Values estimated by a neural network for real and hypothetical materials (not simulated directly)

1. amorphous Pb₁₉.₁Ta₁₅.₈Nb₁.₈O₆₃.₂: ML-r2SCAN+rVV10 (remark: a learned potential made the glass) E_form -2.39 eV atom⁻¹
2. CsHfLiO₃ (P2₁): ML-r2SCAN meta-GGA elastic shear modulus 23.5 GPa